- monoclinic Cs2NaCoF6 [No. 4], at 300 K: ML-r²SCAN+U tunnelling percent of conductivity 26.4
- LaCr3(BO3)4 [P21], at 300 K: ML-r²SCAN+U tunnelling percent of conductivity 6.2
- monoclinic MgAlSiO4(OH) [No. 14], at 300 K: ML-r2SCAN meta-GGA tunnelling percent of conductivity 5.3
- ScCr2O4 [I41/amd], at 300 K: ML-r²SCAN+U tunnelling percent of conductivity 3.7
- rhombohedral Ba3LaRhO6 [No. 167], at 300 K: ML-r2SCAN meta-GGA tunnelling percent of conductivity 8.1
- orthorhombic Sr2FeLuO5 [No. 36], at 300 K: ML-r²SCAN+U tunnelling percent of conductivity 8.8
- K2TlNpS4 [P2/m], at 300 K: ML-r²SCAN+rVV10 tunnelling percent of conductivity 8.8
- monoclinic Ba6EuErRh2O12 [No. 12], at 300 K: ML-r2SCAN meta-GGA tunnelling percent of conductivity 10.3
- Cs2NaZnH6 [P-3m1], at 300 K: ML-r2SCAN meta-GGA tunnelling percent of conductivity 12.2
- triclinic Y6Tm3Th2B4Sb3O31 [No. 2], at 300 K: ML-r2SCAN meta-GGA tunnelling percent of conductivity 15.3
- ZnPdUO6 [P-31c], at 300 K: ML-r2SCAN meta-GGA tunnelling percent of conductivity 8.5
- NbOIBrCl [C2], at 300 K: ML-r2SCAN meta-GGA tunnelling percent of conductivity 3.3